Estimates, from a fitted model

For each compound: ML-estimated energy gap [electron-volts]; ML-estimated formation enthalpy [eV/atom]; ML-estimated Debye θ [K]
RhAgSr$_{2}$O$_{6}$ 0.56 -1.67 325
Cu$_{1.91}$Tl$_{0.15}$Zn$_{1.02}$Ge$_{0.57}$Si$_{0.41}$Se$_{4}$ 1.6 -0.46 259
tetragonal K$_{0.95}$Cs$_{0.05}$CdSb (space group P4/nmm, tetragonal) 0.36 -0.46 175
K2PdO3 1.3 -1.17 316
Te$_{2}$V$_{0.04}$P$_{1.96}$O$_{9}$ 3.0 -1.82 386
Al$_{2}$Zn$_{3}$Si$_{6}$O$_{18}$ 7.4 -2.95 622
Ba$_{3}$NaIr$_{2}$O$_{5}$ 0.52 -2.03 282
Sn$_{0.94}$Ge$_{0.06}$SSe 1.6 -0.46 195